YAs2IrRu (No. 139) by ML-DFT-r2SCAN => states at Fermi level 0.38 per eV per atom
Sc2VPdRh2 (No. 14) by ML-DFT-PBEsol => states at Fermi level 0.8 per eV per atom
Y6Ta3W2N12 (I4/m) by ML-DFT-r2SCAN => states at Fermi level 0.20 per eV per atom
RePtAu3 (No. 1) by ML-DFT-r2SCAN => states at Fermi level 0.45 per eV per atom